Task: estimate the ML-r²SCAN with HSE06's shift result for melt-quenched amorphous ZrGeTeSe (atomic ratio Zr:Ge:Te:Se = 16:17:36:31) (remark: a learned potential made the glass; this method failed a lab check).
Answer: predicted Tauc bandgap E$_{g}$ 0.98 eV

Q: What does ML-r²SCAN with HSE06's shift give for melt-quenched amorphous Si$_{20.2}$Nb$_{8}$Zr$_{3.8}$O$_{68}$ (remark: a learned potential made the glass; this method failed a lab check)?
A: The predicted Tauc bandgap E$_{g}$ is 4.79 eV.

Q: What does ML-r²SCAN with HSE06's shift give for amorphous Si60P32Mg8 oxide (remark: a learned potential made the glass; this method failed a lab check)?
A: The predicted Tauc bandgap E$_{g}$ is 7.55 eV.

Q: What does ML-r²SCAN with HSE06's shift give for melt-quenched amorphous Bi$_{21.1}$La$_{8.8}$Si$_{8.4}$O$_{61.7}$ (remark: a learned potential made the glass; this method failed a lab check)?
A: The predicted Tauc bandgap E$_{g}$ is 3.55 eV.

Q: What does ML-r²SCAN with HSE06's shift give for amorphous Y93Sc7 oxynitride with 44% N (remark: a learned potential made the glass; this method failed a lab check)?
A: The predicted Tauc bandgap E$_{g}$ is 3.00 eV.

Q: What does ML-r²SCAN with HSE06's shift give for melt-quenched amorphous Al–B–O–N (38.8 at.% Al, 4.3 at.% B, 41.6 at.% O and 15.4 at.% N) (remark: a learned potential made the glass; this method failed a lab check)?
A: The predicted Tauc bandgap E$_{g}$ is 4.87 eV.

Task: estimate the ML-r²SCAN with HSE06's shift result for melt-quenched amorphous AgHfTeSe (atomic ratio Ag:Hf:Te:Se = 10:7:60:23) (remark: a learned potential made the glass; this method failed a lab check).
Answer: predicted Tauc bandgap E$_{g}$ 0.53 eV

Q: What does ML-r²SCAN with HSE06's shift give for amorphous Si74P22Ge4 oxide (remark: a learned potential made the glass; this method failed a lab check)?
A: The predicted Tauc bandgap E$_{g}$ is 6.75 eV.

Q: What does ML-r²SCAN with HSE06's shift give for amorphous Y43La21Hf20Al16 oxide (remark: a learned potential made the glass; this method failed a lab check)?
A: The predicted Tauc bandgap E$_{g}$ is 5.49 eV.

Task: estimate the ML-r²SCAN with HSE06's shift result for melt-quenched amorphous Hf–Al–Ta–O–N (28.2 at.% Hf, 6.9 at.% Al, 1.1 at.% Ta, 53 at.% O and 10.9 at.% N) (remark: a learned potential made the glass; this method failed a lab check).
Answer: predicted Tauc bandgap E$_{g}$ 4.11 eV

Task: estimate the ML-r²SCAN with HSE06's shift result for melt-quenched amorphous La–Hf–O–N (26.9 at.% La, 13.9 at.% Hf, 41.5 at.% O and 17.8 at.% N) (remark: a learned potential made the glass; this method failed a lab check).
Answer: predicted Tauc bandgap E$_{g}$ 3.31 eV

Task: estimate the ML-r²SCAN with HSE06's shift result for amorphous Ti89Hf11 oxide (remark: a learned potential made the glass; this method failed a lab check).
Answer: predicted Tauc bandgap E$_{g}$ 4.03 eV